Compound; Symmetry; Functional; Vibrational free energy at 50 K [meV atom⁻¹]
TmTiTaO6; P4_2nm, no. 102; ML-r2SCAN+U; 66.6
Sm3WO6(BO3); P63; ML-r²SCAN; 75.2
HfTiO4; P2/c; ML-r²SCAN; 72.1
NiB4O7; Cmcm; ML-r²SCAN; 123.5
Gd3InC; Pm-3m, no. 221; ML-r²SCAN; 27.6
VWSe2SO; P-6m2, no. 187; ML-r2SCAN+rVV10; 48.5
Zn3BiBr3Cl6; R-3, no. 148; ML-r2SCAN+rVV10; 24.6
C20H17GeN; I-4, no. 82; ML-r²SCAN; 208.4
La2ZrN3Cl; P2_1, no. 4; ML-r2SCAN+rVV10; 50.4
Sr6AlIr2S12; C2/m, no. 12; ML-r²SCAN; 34.6
MnZnNi2SnPt2O10; P-1, no. 2; ML-r2SCAN+U; 67.3
SrIF; Pnma, no. 62; ML-r2SCAN+rVV10; 25.9
Sr6B2MoO12; I-42d, no. 122; ML-r²SCAN; 70.0
MgCu2VF6; Fm-3m, no. 225; ML-r2SCAN+U; 45.5
Na4TaNb3O12; R3, no. 146; ML-r²SCAN; 62.7
c-Na3SbS4; -; ML-r2SCAN+rVV10; 31.2
CaMgZnCuGe2; Pnma, no. 62; ML-r²SCAN; 29.0
BaGa6O4(PO4)4; P-1, no. 2; ML-r²SCAN; 87.3
Ba3Bi2O; P-1, no. 2; ML-r2SCAN+rVV10; 17.6
YNa2ScO4; P-3m1, no. 164; ML-r²SCAN; 56.5
Zr2TaTe6; C2/m; ML-r²SCAN; 20.5
CaSiO3; P-1, no. 2; ML-r²SCAN; 85.2
YSb; P63/mmc; ML-r²SCAN; 22.1
PdKF5; C2/c; ML-r2SCAN+U; 50.5